A fitted model's guesses for possibly hypothetical materials (not simulated directly)

Task: estimate the ML-r2SCAN result for K7Li6MgP17 [Pmmn] (remark: without LO-TO splitting).
Answer: top zone-centre optical mode 517 1/cm

Task: estimate the ML-r2SCAN result for TiGe2O6 [C2/c] (remark: without LO-TO splitting).
Answer: top zone-centre optical mode 950 1/cm

Task: estimate the ML-r2SCAN result for Na6CaF12 [R-3] (remark: without LO-TO splitting).
Answer: top zone-centre optical mode 488 1/cm

Q: What does ML-r²SCAN+U give for La24BiIn7O48 [Cm] (remark: without LO-TO splitting)?
A: The top zone-centre optical mode is 573 1/cm.

Task: estimate the ML-r2SCAN result for Na3Ca2BiO6 [Fddd] (remark: without LO-TO splitting).
Answer: top zone-centre optical mode 537 1/cm

Q: What does ML-r2SCAN give for AlO(NO3) [P2/c] (remark: without LO-TO splitting)?
A: The top zone-centre optical mode is 1684 1/cm.

Task: estimate the ML-r²SCANh result for As2O5 [C2] (remark: without LO-TO splitting).
Answer: top zone-centre optical mode 995 1/cm

Task: estimate the ML-r2SCAN result for pyrochlore Pr2Ru2O7 (remark: without LO-TO splitting).
Answer: top zone-centre optical mode 656 1/cm